# ML estimates for materials that may not exist (not calculations)

Calculations on the (10-14) facet of calcium nitride hydride [R-3m, No. 166] (from the bulk band edges) with ML-r²SCAN yield an ionization potential of 3.33 eV.
With ML-HSE, we obtain for the (0 1 0) facet of CaBiO3 [P2_1/c, No. 14] (from the bulk band edges) an ionization potential of 5.39 eV.
With ML-r²SCAN, we obtain for the (11-20) facet of NaNbTe3 [R-3, No. 148] (from the bulk band edges) an ionization potential of 5.27 eV.
With ML-HSE, we obtain for the (1 0 0) facet of zinc metatitanate [Amm2, No. 38] (from the bulk band edges) an ionization potential of 7.26 eV.
Calculations on the (103) surface of Ba2Mg3O5 [Immm] (from the bulk band edges) with ML-r²SCAN yield an ionization potential of 3.79 eV.
With ML-r²SCAN, we obtain for the (100) surface of PbAl2O4 [Ama2] (from the bulk band edges) an ionization potential of 7.12 eV.
With ML-r²SCAN, we obtain for the (0 1 0) facet of ordered Y2Se2.625S0.375 [Fddd, No. 70] (from the bulk band edges) an ionization potential of 5.60 eV.
With ML-r2SCAN+U, we obtain for the (0 0 1) facet of Li14CoNi21O44 [P-1, No. 2] (from the bulk band edges) an ionization potential of 5.57 eV.
Calculations on the (102) surface of Cu2CdSnTe4 [I-42m] (from the bulk band edges) with ML-r²SCAN yield an ionization potential of 4.94 eV.
Calculations on the (1 1 -1) facet of AgMnGe2O6 [C2/c, No. 15] (from the bulk band edges) with ML-r2SCAN+U yield an ionization potential of 6.41 eV.
With ML-r²SCAN, we obtain for the (01-18) facet of ordered SnTe0.0625S1.9375 [R3m, No. 160] (from the bulk band edges) an ionization potential of 6.46 eV.
Calculations on the (1 0 0) facet of lanthanum oxyfluoride [P4/nmm, No. 129] (from the bulk band edges) with ML-r²SCAN yield an ionization potential of 5.16 eV.
Calculations on the (1 0 0) facet of francium hydride [Fm-3m, No. 225] (from the bulk band edges) with ML-r²SCAN yield an ionization potential of 3.22 eV.
Calculations on the (101) surface of InGaAs2 [I-42d] (from the bulk band edges) with ML-HSE yield an ionization potential of 5.00 eV.
Calculations on the (0 1 1) facet of Rb2CoPdO4 [Amm2, No. 38] (from the bulk band edges) with ML-r2SCAN+U yield an ionization potential of 3.53 eV.
Calculations on the (1 1 0) facet of YGaAl2O6 [C2/c, No. 15] (from the bulk band edges) with ML-HSE yield an ionization potential of 8.11 eV.